# Values estimated by a neural network for known or invented materials (not simulated directly)

With ML-r2SCAN+rVV10, we obtain for C13H14Cl2AgP2 in Imm2 a predicted E_gap of 3.0 eV.
With ML-r2SCAN meta-GGA, we obtain for Fr3Ti3Sn4H5Pd5 in Cmc21 a predicted E_gap of 0.1 eV.
With ML-r2SCAN meta-GGA, we obtain for Co1 Si2 Sn1 in P4/mbm a predicted E_gap of 0.0 eV.
Calculations on La2Rh3PtGa4 in P-4m2 with ML-r2SCAN meta-GGA yield a predicted E_gap of 0.0 eV.
Calculations on Ni5Te2O12 in C2 with ML-r2SCAN+U yield a predicted E_gap of 0.7 eV.
Calculations on Mn1 Pt8 Y3 in I4132 with ML-r2SCAN meta-GGA yield a predicted E_gap of 0.0 eV.
Calculations on C18H12MnN2O4 in P-1 with ML-r2SCAN+rVV10 yield a predicted E_gap of 1.3 eV.
Calculations on Na3LiMn2Br10 in C2/c with ML-r2SCAN+U+rVV10 yield a predicted E_gap of 0.4 eV.
Calculations on As5 Na1 Si4 in P21/m with ML-r2SCAN+rVV10 yield a predicted E_gap of 0.9 eV.
Calculations on Ba1 I1 Se1 in Immm with ML-r2SCAN+rVV10 yield a predicted E_gap of 1.8 eV.
Calculations on Fe6 Mo2 Sn3 Ti1 in Immm with ML-r2SCAN meta-GGA yield a predicted E_gap of 0.0 eV.
Calculations on Ge1 Se2 Si1 Te2 in C2 with ML-r2SCAN+rVV10 yield a predicted E_gap of 0.9 eV.